- SrSe (strontium monoselenide) (space group Immm): ML-r²SCAN+rVV10 CBM effective mass 0.40 m_e